Estimated by a model fitted to DFT

formula	space group	case	theory	pair binding energy for a Fermi level at the valence band's top [eV]
zinc-blende AlAs	F-43m	interstitial F next to interstitial O	surrogate HSE06	0.47